At the ML-r2SCAN meta-GGA level, the crystalline W3MoC4/a-HfO2 interface (remark: a learned potential made the glass) shows a unrelaxed work of separation of 1.62 J/m².
According to ML-HSE06 hybrid DFT, rhombohedral Ca2FP (R-3m, No. 166) has a predicted band gap of 2.09 eV.
According to ML-r²SCAN+rVV10 with HSE06 band edges, TiAl(101) bonded to BaO(001) has an electron barrier of 0.10 eV.
According to ML-r2SCAN meta-GGA, orthorhombic Y14In3Pd4Au intermetallic (Amm2, No. 38) has a formation energy of -0.62 eV per atom.
According to ML-r²SCAN+rVV10 with HSE06 band edges, Pt(111) on BaO-ended BaTiO3(001) (cubic perovskite structure) has an electron barrier of 2.60 eV.
At the ML-r²SCAN with HSE06's shift level, non-crystalline Al41Sr4.1O33.5N21.4 (remark: a learned potential made the glass; this method failed a lab check) shows a predicted Tauc gap of 4.26 eV.
At the ML-r2SCAN meta-GGA level, triclinic zinc phosphide (ZnP) (P-1, No. 2) shows a formation energy of -0.23 eV per atom.
According to ML-r2SCAN meta-GGA, amorphous SiO2/HfO2 with an oxide layer of 75% U and 25% B (remark: a learned potential made the glass; this method failed a lab check; the HfO2 is largely crystalline) has a threshold shift of -0.277 V.
According to ML-r²SCAN+rVV10 with HSE06 band edges, the Sb(01-12)/MoSSe monolayer (S side down) contact (remark: this method failed a lab check) has an electron barrier of 0.24 eV.
According to ML-r²SCAN+rVV10, amorphous Sb20Ga29Ge8Te43 (remark: a learned potential made the glass) has a Young's modulus of 33.7 GPa.
At the ML-r2SCAN meta-GGA level, triclinic Ag16B15NO32 (P1, No. 1) shows a formation energy of -1.51 eV per atom.
At the ML model of a dielectric-dependent hybrid + SOC level, β-Al0.5Ga1.5O3/β-Al0.5In0.25Ga1.25O3 on β-Al0.5Ga1.5O3(−201) (remark: this method failed a lab check) shows a hole barrier from the first layer into the second of -0.21 eV.